Estimates for ideal, clean interfaces

[estimated r2SCAN+rVV10] trigonal dititanium oxide (0001)/hexagonal perovskite Ba₅Nb₄O₁₅(0001) (remark: this method failed a lab check: work of separation): ideal work of separation (W_sep) = 2.28 J/m²
[estimated r2SCAN+rVV10] CsCl-type YbIn(110)/monoclinic CuAl(101̄): ideal work of separation (W_sep) = 2.2 J/m²
[estimated r2SCAN+rVV10] cubic lead telluride (100)/orthorhombic yttrium fluoride (010): ideal work of separation (W_sep) = 0.24 J/m²
[estimated r2SCAN+rVV10] C2/m HgCdO2(100) on I-42d MgGeP2(110): ideal work of separation (W_sep) = 1.39 J/m²
[estimated r2SCAN+rVV10] Im-3m Ta(100) on Pnma BiF3(010) (remark: this method failed a lab check: work of separation): ideal work of separation (W_sep) = 2.33 J/m²
[estimated r2SCAN+rVV10] cubic cadmium telluride (100)/tetragonal neodymium oxybromide (001): ideal work of separation (W_sep) = 0.19 J/m²
[estimated r2SCAN+rVV10] tantalum nitride (101̄0) (P6̄2m)/tetragonal AlInP₂(112) [zincblende (110)] (remark: this method failed a lab check: work of separation): ideal work of separation (W_sep) = 2.12 J/m²
[estimated r2SCAN+rVV10] orthorhombic scandium monogermanide (111)/fcc nickel(111): ideal work of separation (W_sep) = 3.26 J/m²
[estimated r2SCAN+rVV10] trigonal silver subfluoride (011̄1)/cubic ScAuSn(110) (remark: this method failed a lab check: work of separation): ideal work of separation (W_sep) = 2.56 J/m²
[estimated r2SCAN+rVV10] cubic SrHg(110)/rhombohedral NaInSe₂(011̄2) (remark: this method failed a lab check: work of separation): ideal work of separation (W_sep) = 1.14 J/m²
[estimated r2SCAN+rVV10] film of thallium(0001) on rock salt-type lithium fluoride (001) (remark: this method failed a lab check: a work of adhesion's change between two substrates): separation work = 0.29 J/m²
[estimated r2SCAN+rVV10] tetragonal Ta₃B₂(110)/tetragonal hafnium oxide (100) (remark: this method failed a lab check: work of separation): ideal work of separation (W_sep) = 2.41 J/m²
[estimated r2SCAN+rVV10] hexagonal zirconium(101̄0)/orthorhombic gadolinium aluminate (100) (remark: this method failed a lab check: work of separation): ideal work of separation (W_sep) = 2.44 J/m²
[estimated r2SCAN+rVV10] orthorhombic Cu₃Sn(021)/tetragonal silver gallium selenide (110) (remark: this method failed a lab check: work of separation): ideal work of separation (W_sep) = 1.01 J/m²
[estimated r2SCAN+rVV10] orthorhombic IrGe(011)/cubic carbon(100) (remark: this method failed a lab check: work of separation): ideal work of separation (W_sep) = 3.52 J/m²
[estimated r2SCAN+rVV10] rhombohedral MgAl₂Se₄(0001)/proustite silver thioarsenite (112̄0): ideal work of separation (W_sep) = 0.25 J/m²
[estimated r2SCAN+rVV10] rhombohedral trinickel diselenide (101̄1)/MAX-phase Zr₂InN(0001): ideal work of separation (W_sep) = 3.47 J/m²
[estimated r2SCAN+rVV10] tetragonal iron platinum (101)/orthorhombic iron carbide (110): ideal work of separation (W_sep) = 4.31 J/m²
[estimated r2SCAN+rVV10] CsCl-type YbIn(111)/hexagonal Nb₂AlC(0001): ideal work of separation (W_sep) = 3.03 J/m²
[estimated r2SCAN+rVV10] P-31c Ti3O(0001) on P4/nmm ZrSiSe(001): ideal work of separation (W_sep) = 2.66 J/m²
[estimated r2SCAN+rVV10] Fm-3m Co2MnSn(100) on R-3m Sb2Te2Se(0001) (remark: this method failed a lab check: work of separation): ideal work of separation (W_sep) = 1.78 J/m²
[estimated r2SCAN+rVV10] perovskite Ti₃AlC(110)/tetragonal CoGa₃(100): ideal work of separation (W_sep) = 3.96 J/m²
[estimated r2SCAN+rVV10] F-43m AlAs(111)B on P-3m1 CaZn2P2(0001): ideal work of separation (W_sep) = 1.39 J/m²
[estimated r2SCAN+rVV10] rock-salt holmium monosulfide (100)/hexagonal LaGa₂(101̄2): ideal work of separation (W_sep) = 1.32 J/m²